Task: estimate the ML-HSE06 result for Cd2HgInSe4 [I-42m].
Answer: predicted energy band gap 0.00 eV

Task: estimate the ML-r2SCAN+rVV10 result for a (102)-oriented intermetallic Ru3Pt5 surface [P4/mmm, #123].
Answer: electron work function 5.40 eV

Task: estimate the ML-r²SCAN result for Sc2Si4WO14 [C222_1, #20] (at 300 K).
Answer: isotope-pure lattice thermal conductivity (LTC) 3.5 W m-1 K-1

Task: estimate the ML-r2SCAN with HSE06's shift result for amorphous Zn79W10Si11 oxide (remark: a learned potential made the glass; this method failed a lab check).
Answer: predicted Tauc gap energy E_T 3.35 eV

Q: What does ML-r²SCAN give for Cr in dilute solid solution in Zn [Fm-3m, #225]?
A: The enthalpy of dissolution of the solute from its elemental form is 0.31 eV.

Q: What does ML-HSE06 + SOC give for the Al0.1875Ga0.8125As0.5P0.5/Al0.6875Ga0.3125As0.6875P0.3125 heterojunction grown on GaAs(001) (remark: this method failed a lab check)?
A: The conduction-band offset (Al0.6875Ga0.3125As0.6875P0.3125 minus Al0.1875Ga0.8125As0.5P0.5) is -0.13 eV.

Q: What does ML-HSE06 on a learned potential's paths give for Se migration by the vacancy mechanism in Pb(SeH)Br [C2/m] (charge: 1, path: the easiest)?
A: The E_m is 0.83 eV.

Task: estimate the ML-r²SCAN result for Gd/Rh site exchange in orthorhombic perovskite RhGdO3 (charge: 0).
Answer: formation energy of a pair of neighbouring anti-site defects 3.03 eV